compound  method  n-type Schottky barrier height [eV]
Sn(100) on a LaAlO$_{3}$(10$\bar{1}$4) substrate  ML-r2SCAN+rVV10 with HSE06 band edges  1.38
Cu(111) on a NaTaO$_{3}$(010) substrate  ML-r2SCAN+rVV10 with HSE06 band edges  0.60
Ru(0001) on a HfGeO$_{4}$(112) substrate  ML-r2SCAN+rVV10 with HSE06 band edges  2.85
In(101) on a corundum-type Ga$_{2}$O$_{3}$(11$\bar{2}$0) substrate  ML-r2SCAN+rVV10 with HSE06 band edges  0.35
Sn(100) on Sr-ended SrSnO3(010) (orthorhombic perovskite structure)  ML-r2SCAN+rVV10 with HSE06 band edges  0.21
Sb(0001) on HfSiO4(100) (zircon structure)  ML-r2SCAN+rVV10 with HSE06 band edges  2.67
TiN(001) on an Y$_{2}$Si$_{2}$O$_{7}$(110) substrate  ML-r2SCAN+rVV10 with HSE06 band edges  1.72
Be(0001) on a LaAlO$_{3}$(11$\bar{2}$0) substrate  ML-r2SCAN+rVV10 with HSE06 band edges  1.45
Pt$_{3}$Sn(111) on a NaCl(001) substrate  ML-r2SCAN+rVV10 with HSE06 band edges  3.58
La(111) on a ZrO2-terminated BaZrO$_{3}$(001) substrate  ML-r2SCAN+rVV10 with HSE06 band edges  0.31
Zr(0001) on a tetragonal zirconia-type ZrO$_{2}$(001) substrate  ML-r2SCAN+rVV10 with HSE06 band edges  0.95
Cu(111) on a BaSO$_{4}$(001) substrate  ML-r2SCAN+rVV10 with HSE06 band edges  4.18